These notes report only estimates from a machine-learned model of what the named methods would give, not calculations or measurements. Some random noise has been added.

Method: ML-HSE06; property: pair binding energy (energy of the isolated neutral defects minus that of the neutral pair); structure: the nearest-neighbour configuration of substitutional Mn on the Ge site and a single Zn interstitial in SiGe, ordered as zinc blende (the real alloy is random); value: 1.96 eV.
If ML-HSE06 is used for interstitial Nb and a substitutional Be atom in adjacent positions in the Ge (Fd-3m) lattice (remark: all defects neutral), the resulting binding energy is 1.99 eV.
At the ML-HSE06 level, the complex binding energy (sum of the two neutral formation energies minus that of the neutral pair) for substitutional H on the N site and one O atom in place of a host N atom in adjacent positions in the GaN lattice is 1.53 eV.
For the work of separation (relaxed separated slabs minus the joined interface, per unit area, with the impurity on its preferred side) of an interface holding O at a coverage of 1/4 ML between Ag(111) and MgAl2O4(001) (spinel structure) (remark: this method failed a lab check: a work of adhesion's change between two substrates), ML-r2SCAN+rVV10 yields 0.9 J/m2.
For the Ru(0001)/PbO(001) (litharge structure) interface with 1/4 ML of Ti (remark: not checked against measurements), ML-r2SCAN gives the work of separation (relaxed, with the impurity staying on whichever surface gives the lower energy) as 1.3 J/m².
If you need the separation energy per unit area (after relaxation, impurity kept on the side that minimizes the energy) for Ta-ended Ta2B(001) (CuAl2 structure) covered first with an amount of C equivalent to 0.42 ML and then with Y(0001) (remark: not checked against measurements), ML-r2SCAN gives 3.1 J/m².
Turning to Cr at an interstitial site at the boundary between Ge(110) and a film of Y3Si5 (remark: an idealized interface), the ML-r2SCAN dopant segregation energy amounts to -2.2 eV.
Applied to an extra Pd atom between lattice sites at the interface of SiGe(110) with an overlayer of Ta (bcc) (remark: an idealized interface), ML-r2SCAN gives the segregation energy (final minus initial energy as the dopant leaves the semiconductor interior for the best interface site) as -1.56 eV.
The ML-HSE06 result for the total binding energy (neutral cluster relative to all its separate neutral parts, positive if bound) of a dopant-vacancy complex of composition SC3V in Ge is 3.2 eV.
For the pair binding energy (energy of the isolated neutral defects minus that of the neutral pair) of a defect pair in ZnS (F-43m) with a single O atom replacing S next to Cr substituting for Zn, ML-HSE06 yields 1.1 eV.
Based on ML-HSE06, the neutral binding energy (referenced to the two isolated neutral defects, positive if pairing is favoured) for an empty Ge lattice site with Ni at a site normally held by Ge as its nearest neighbour in rutile GeO2 is estimated at 0.4 eV.
Based on ML-r2SCAN, the best-site segregation energy for an interstitial Al atom at the interface of Si(111) with an overlayer of YRh (remark: an idealized interface) is estimated at -2.49 eV.
ML-r2SCAN | the NiSb/Si(001) heterointerface hosting an interstitial Al atom (remark: an idealized interface) | segregation energy | -2.7 eV
For In at a site normally held by Ge at the Ge(111) face beneath a layer of Mo3Ge (A15) (remark: an idealized interface), we find the ML-r2SCAN segregation energy (negative when the best interface site is more stable than a site inside the semiconductor) to be about -0.8 eV.
Note that the ML-r2SCAN interfacial segregation energy (energy at the preferred interface site, taking the semiconductor interior as zero) for Ga on a host lattice site sitting between the Mo3Ge film and the Ge(111) surface (remark: an idealized interface) is -0.6 eV.
Q: What is the ML-r2SCAN bulk-to-interface segregation energy for an interstitial Ag atom at the plane of contact between TiCu2Al and Ge(111) (remark: an idealized interface)? A: -2.0 eV.
